orthorhombic SrMgCuGa2 (Imm2, No. 44) was studied in ML-r2SCAN, where its elastic tensor component C13 equals 41 GPa. Within ML-r2SCAN+rVV10, orthorhombic Ca2ZnSnS5 (Cmc2_1, No. 36) is found to have an elastic tensor component C13 of 31 GPa. tetragonal CaAl2Se4 (I-4, No. 82) was studied in ML-r2SCAN+rVV10, where its elastic tensor component C13 equals 27 GPa. Within ML-r2SCAN, orthorhombic ScPd4Pt (Cmmm, No. 65) is found to have an elastic tensor component C13 of 148 GPa.